## TiAl(101) on an orthorhombic perovskite-type YAlO3(001) substrate
ML-r2SCAN+rVV10 with HSE06 band edges results
electron barrier: 2.85 eV

## tetragonal Sn12Co16Fe3ZnY8 (P-42m), one iron and one tin atom with their lattice sites swapped, charge: 0
ML-r²SCAN results
energy to exchange two nearby atoms: 0.64 eV

## GaN covered by Ti0.9Lu0.1O1.95
ML-r2SCAN with hybrid band edges results
remark: a learned potential made the glass; this method failed a lab check
electron barrier: 0.64 eV

## TaAl3 deposited on O-terminated diamond(100)
ML-r2SCAN with HSE06 band edges results
remark: this method failed a lab check
electron barrier: 3.11 eV

## a-Ta0.41Hf0.3Ga0.29O2.06
ML-r2SCAN+rVV10 results
remark: a learned potential made the glass
Young's modulus: 107 GPa

## orthorhombic Ru4CaSrAs4 (Cmmm)
ML-r²SCAN results
plasma frequency: 3.21 eV

## triclinic Au2Si3Bi (P-1)
ML-HSE results
estimated band gap: 0.00 eV

## P4/mmm NbRu(101) on F-43m Li2AgSb(100)
ML-r2SCAN+rVV10 with HSE06 band edges results
remark: this method failed a lab check
electron barrier: 0.92 eV

## Pd8Bi2Se (Pm)
ML-r²SCAN results
bulk modulus: 125 GPa

## a-Sn0.33In0.29Al0.22Zr0.16O1.75
ML-r2SCAN with HSE06's shift results
remark: a learned potential made the glass; this method failed a lab check
estimated Tauc gap: 3.21 eV

## trigonal Co2Y2Ge5 (P-3), (01-11) face
ML-r²SCAN results
work function: 4.00 eV

## 1L-PtTe2/NbC(100) interface
ML-r2SCAN+rVV10 results
unrelaxed work of separation: 0.88 J/m²

## tetragonal Ta3ZrGe4 (I4/mmm), neutral vacant germanium site, Ge-rich limit
ML-r²SCAN results
formation energy: 1.20 eV

## CaZnO2 (R-3m), (10-17) surface, from the bulk band edges
ML-HSE results
ionization energy: 5.39 eV

## Ca2Sc3Ru2 (C2/c)
ML-r²SCAN results
estimated band gap: 0.00 eV

## tetragonal SnCdAg2Te4 (I-42m), hydrogen in an interstitial position
an ML model of the study of a defect (r2SCAN, against HSE06's band edges) results
remark: further charges may be stable
defect's formation energy in mid-gap, under the growth that favours it: 1.45 eV